Learned estimates of DFT results for materials that may not exist (not simulated directly)

formula & space group & case & functional & remark & result \\
\hline
Sc16CN6 & P21/m & - & ML-r2SCAN & - & estimated bandgap energy 0.0 eV \\
Gd2F3 & C2/m & - & ML-r2SCAN+rVV10 & without LO-TO splitting & highest phonon wavenumber at q = 0 (without LO–TO splitting) 359 1/cm \\
Co5Ir4 & I4/mmm & - & ML-PBEsol & - & electrical resistivity at 300 K 23 μΩ·cm \\
Fm-3m Co(100) on Pnma YScO3(001) & - & - & ML-r2SCAN+rVV10 & this method failed a lab check & work of separation W_sep 1.8 J m⁻² \\
Ca4MnGa3 & Pmm2 & - & ML-r2SCAN & - & bulk modulus B 37 GPa \\
Sr2BN2F & Pnma & C_N center, under the most favorable growth conditions for the defect & ML-r2SCAN with HSE06 band edges & further charges may be stable & formation energy with the Fermi level at midgap 1.4 eV \\
Zr2Si(101) surface & I4/mmm & - & ML-RPBE & - & Cl adsorption energy (RPBE) -2.6 eV \\
Ti7Si3O20 & Cmmm & - & ML-HSE06 & - & estimated bandgap energy 3.2 eV \\
zirconium cobalt on 4H-SiC(000-1) & - & - & ML-r2SCAN with HSE06 band edges & this method failed a lab check & electron barrier height 1.7 eV \\
ScCrC2 & P63/mmc & Cr and Sc on each other's sites, charge: 0 & ML-r2SCAN & - & site-exchange energy for two neighboring atoms 2.6 eV \\
Ge11H9F3N2O3 & P-1 & - & ML-r2SCAN+rVV10 & - & effective hole mass 2.2 m₀ \\
K3RbScIn3S8 & Cc & - & ML-HSE06 & - & estimated bandgap energy 3.5 eV \\
Hf6WO6N6 & R-3 & - & ML-HSE06, on the structure from r2SCAN+U & - & high-frequency dielectric constant 6.3 \\
Sc4GeTe6S & P-3m1 & - & ML-r2SCAN+rVV10 & - & electron effective mass m* 0.6 m₀ \\
Sc5ZrAu6 & Immm & - & ML-r2SCAN & - & formation enthalpy -0.8 eV per atom \\
thallium deposited on a-HfO2 & - & - & ML-r2SCAN & a learned potential made the glass & unrelaxed W_sep 0.3 J m⁻² \\
Zn2SnSiN4 & Pna21 & B_Si center & an ML model of the study of a defect (r2SCAN+rVV10, against HSE06's band edges, with one trapped carrier's self-interaction removed) & further charges may be stable & formation energy of the defect with the Fermi level at mid-gap, under growth conditions that favour it 2.1 eV \\
CuYO2 & P63/mmc & - & ML-r2SCAN, quasi-harmonic to first order & - & average linear CTE at 300 K (r2SCAN) 3 10⁻⁶/K \\
Er3MgCrS7 & P63 & temperature: 300 K & ML-r2SCAN & - & κ_lat without phonon-isotope scattering 1.8 W/(m·K) \\
Cu2CdSnSe2S2 & Fmm2 & C_S center, under the most favorable growth conditions for the defect & ML-r2SCAN with HSE06 band edges & further charges may be stable & formation energy with the Fermi level at midgap 3.9 eV \\
Sc2ZrCo & Cmcm & - & ML-r2SCAN & - & rigidity modulus 31 GPa \\
Be3Sn3B7MoO21 & R-3 & - & ML-r2SCAN+U & - & estimated bandgap energy 3.2 eV \\
Ca2Mn(PO4)2·4H2O(011) surface & P-1 & from the bulk band edges & ML-r2SCAN+U & - & ionization potential 5.5 eV \\
amorphous Sb9Hf3Te84Se4 & - & - & ML-r2SCAN+rVV10 & a learned potential made the glass & volumetric mass density 5.8 g/cm^3 \\
Tl2Au2S2O6 & C2/m & (310) surface, from the bulk band edges & ML-r2SCAN+rVV10 & - & ionization potential 5.8 eV \\
Fm-3m PbTe(100) on Cmc21 Zn2PN3(100) & - & - & ML-r2SCAN+rVV10 with HSE06 band edges & - & valence band offset (PbTe relative to Zn2PN3) 1.2 eV \\
non-crystalline Sn0.37Ge0.32Zn0.26In0.05O1.72 & - & - & ML-r2SCAN+rVV10 & a learned potential made the glass & formation energy -1.7 eV per atom \\
In5Sb3Se3 & Cm & - & ML-r2SCAN+rVV10 & - & estimated bandgap energy 0.4 eV \\
BNiO4 & I41md & - & ML-r2SCAN+U & without LO-TO splitting & highest phonon wavenumber at q = 0 (without LO–TO splitting) 1187 1/cm \\
ZrGa2 on germanium(001) & - & - & ML-r2SCAN & - & specific interface energy γi 0.8 J m⁻² \\
Ni5Ga3 on F-terminated diamond(001) & - & - & ML-r2SCAN & - & specific interface energy γi -2.7 J m⁻² \\
Mn3WSe6(14-50) surface & R-3 & - & ML-RPBE & - & H adsorption energy (RPBE) 0.3 eV \\